Estimates, from a fitted model

The tabulated ML-estimated band gap of Mn(PSe2)2 is 1.72 eV.

- Cs2Cd3Se4: ML-estimated band gap ~ 2.79 eV

Meanwhile, the ML-estimated band gap E_g of CuPS$_{2}$ is 1.97 eV.

The ML-estimated band gap E_g exhibited by Rb$_{2}$TeI$_{5.99}$As$_{0.01}$ is 1.42 electron volts.

For comparison, Y$_{0.25}$La$_{0.75}$GaO$_{3}$ has an ML-estimated band-gap energy of 4.87 eV.

FeSi$_{6}$Ge$_{2}$N$_{6}$ is associated with an ML-estimated band gap of 2.4 electron volts.

The ML-estimated band gap E_g of Ce$_{1.9}$La$_{0.1}$Re$_{2}$S$_{7}$ is 0.92 eV.

material=Cu$_{2}$Sn$_{0.21}$Si$_{0.79}$S$_{3}$, property=ML-estimated band gap, value=1.93 eV

The room-temperature ML-estimated band gap in In$_{1.94}$Ga$_{0.06}$Se$_{3}$ [#169] is 1.90 electronvolts.

This thesis concerns La$_{2}$MgVSe$_{0.9}$O$_{5.1}$, which has an ML-estimated band gap of 0.90 eV.

Subject: Y$_{2}$ZrS$_{5}$ ML-estimated band gap
Hi, the value is 1.05 electron volts.

The ML-estimated band gap of Cu$_{7}$MnSe$_{5}$I [#216] takes the value 0.26 eV.